Estimates, from a fitted model

# ML-estimated band gap [electron volts]; ML-estimated highest phonon frequency ω_max [cm⁻¹]; ML-estimated atomic volume Ω [Å³]
Ca₂.₇Ba₀.₃SbN 1.23, 349, 24.0
SmTiAgS₄ 0.99, 385, 21.2
Bi₂Te₂.₄S₀.₆ 0.25, 180, 32.2
Tb0.8Nd0.2Br3 4.40, 203, 31.1
LiScGe₂S₆ 2.48, 476, 21.6
Ba3Te2MoS10 1.92, 473, 27.3
KBaP₃O₉ 7.54, 1216, 14.97
F₂₂Hf₃Sr₅ 9.01, 577, 13.61
Mo₂SeBr₂ 1.56, 346, 24.8
Cs3Nb2CrSe11 1.06, 347, 31.0
Bi₃Se₃.₄S₀.₆ (R3̄m) 0.34, 200, 28.5
Li₂AlGaSe₄ 3.52, 395, 22.9
K₂Cr₃Ga₃Ag₄Se₁₂ 1.24, 304, 24.0
Li₄Ho₂Mg₂Ge₂S₁₁ 3.15, 448, 20.0
La₀.₉₈Ce₀.₀₂P₃O₉ 7.99, 1268, 13.75
Ag0.96Na0.04NO2 2.79, 1280, 13.81
Zn(ClO₃)₂ 6.94, 1100, 14.31
Ni2CO4 4.13, 1435, 9.39
CsTbMnSe3 1.94, 228, 30.9
Ba₆W₂SN₆ 1.32, 878, 22.7
CdS0.8Te0.2 1.86, 294, 26.5
BiOCl₀.₃₆Br₀.₆₄ 2.82, 509, 19.92
Tl₄Mg₃Sb₂As₈S₂₀ 1.90, 407, 24.3
Na₃HoV₂O₈ 3.55, 913, 13.91